Estimated by a model fitted to DFT

compound & system & functional & remark & result \\
\hline
beta-Si3N4 & complex of substitutional Cd on the Si site and the Mg-on-Si substitution at nearest-neighbour separation & ML-predicted HSE06 & - & pair binding energy at total charge -2 0.05 eV \\
monoclinic ZrO2 & interstitial O beside a Sr atom occupying a Zr site & estimated HSE06 & shallow levels aren't counted & energy of the +1/0 transition above the valence band top 0.82 eV \\